None of the values below was calculated or measured; each is a machine-learned estimate of what the named method would yield. Some random noise has been added.

With the ML-predicted r2SCAN functional, the interface segregation energy for one Se atom in place of a host Si atom at the junction of LaRh3 (relaxed from COD 1539391) and Si(111) (remark: an idealized interface) works out to -2.3 eV.
Note on C at an interstitial site at the boundary between SiGe(001) and a film of IrSi (remark: an idealized interface): segregation energy (negative when the best interface site is more stable than a site inside the semiconductor) with ML-predicted r2SCAN is about -2.9 eV.
Property: interfacial segregation energy (energy at the preferred interface site, taking the semiconductor interior as zero); system: the amorphous HfO1.22N0.52/SiGe(001) heterointerface hosting the Fe_i defect (remark: an idealized interface; a learned potential made the glass); ML-predicted r2SCAN value: -0.7 eV.
Estimated interfacial segregation energy for the Mo_i defect at the plane of contact between SrSi (relaxed from COD 1538529) and Si(110) (remark: an idealized interface) (ML-predicted r2SCAN): -1.6 eV.
In the ML-predicted r2SCAN description of the Sc_i defect where Li meets Si(001) (remark: an idealized interface), the interfacial segregation energy is about -0.71 eV.
The ML-predicted r2SCAN number for the dopant segregation energy (positive if the dopant prefers the semiconductor interior to every interface site) of the In-on-Si substitution at the plane of contact between La and SiGe(110) (remark: an idealized interface) is about -1.0 eV.
For reference, the ML-predicted r2SCAN interface segregation energy for the Sn-on-Si substitution where amorphous Hf0.7Ga0.3O1.85 meets SiGe3(001) (remark: an idealized interface; a learned potential made the glass) is about 0.25 eV.
The entry for interstitial Zr at the boundary between SiGe(110) and a film of NiSi2 (remark: an idealized interface) records the ML-predicted r2SCAN solute segregation energy (energy with the dopant at its preferred interface site less that with it in the semiconductor) as -2.5 eV.
Note on Sb at a site normally held by Si at the interface of NbGe2 on Si(001) (remark: an idealized interface): segregation energy (minimum dopant energy over interface sites minus its energy within the semiconductor) with ML-predicted r2SCAN is -1.0 eV.
